monoclinic Nb4C3O2 (#8), (001) surface plane by ML-r²SCAN -> work function 5.06 eV
hexagonal CuS(0001)/cubic C(100) stack by ML-r2SCAN+rVV10 (remark: this method failed a lab check) -> work of separation 2.13 J/m²
Y4Al2O9 (P21/c), N on O's site, in the growth that favours it most by ML-r2SCAN with HSE06 band edges (remark: further charges may be stable) -> formation energy (EF = Eg/2) 1.83 eV
a-Si0.7Zn0.3O1.7/monolayer MoSe2 heterojunction by ML-r2SCAN with hybrid band edges (remark: a learned potential made the glass; this method failed a lab check) -> electron barrier height 1.63 eV
rhombohedral Mg3Ta2N4 (#166) by ML-PBEsol -> estimated bandgap energy 0.00 eV
monoclinic MgZn3Ga (#11) by ML-r²SCAN -> room-temperature resistivity 13.5 μΩ cm
amorphous (SiO2)0.795(P2O5)0.205 by ML-r²SCAN (remark: a learned potential made the glass) -> ΔE_form -2.76 eV/atom
monoclinic TiAl8Ge3O20 (#15) by ML-r2SCANh -> static dielectric constant ε0 11.8
KNa2TlCl6 (R3), (3-1-21) surface by ML-r2SCAN+rVV10 -> valence band maximum below the vacuum level 7.15 eV
Sr2MgAg3Ge4 (P-4m2) by ML-r²SCAN -> estimated bandgap energy 0.00 eV
tetragonal MgCd2BeSe4 (#82), thallium at the cadmium position by ML-HSE06 (remark: further charges may be stable) -> (+/0) donor level above the valence band 2.01 eV
Ba4CaSn11O16 (Pm), (001) surface by ML-r²SCAN -> E_surf 0.36 J/m²
TiNi3/AlSb(001) metal-semiconductor junction by ML-r2SCAN with HSE06 band edges (remark: this method failed a lab check) -> Schottky barrier Φn 1.03 eV
orthorhombic MgSe2O5 (#60) by ML-r²SCAN -> electronic part of the relative permittivity at the r²SCAN level 3.50
TiN(001)/WO3(010) by ML-r2SCAN+rVV10 with HSE06 band edges -> Schottky barrier Φn -0.10 eV
monoclinic Sc10Al13N27 (#8) by ML-r²SCAN -> estimated bandgap energy 1.11 eV